{"compound": "rhombohedral As2RhCrO6", "space_group": "R3", "system": "at 300 K", "method": "ML-r2SCAN+U", "κ_L at 100 nm grain size [W m⁻¹ K⁻¹]": 6}
{"compound": "orthorhombic CaNbPtAl5", "space_group": "Imm2", "method": "ML-DFT (r2SCAN)", "ε_2 at 0.5 eV excluding the intraband (Drude) term": 44}